Machine-learning estimates, not calculations

w-AlN, Nb at a site normally held by Al next to an interstitial Cl atom / ML-estimated HSE06 / binding energy (positive if they attract) (Fermi level at the valence band's top) -0.83 eV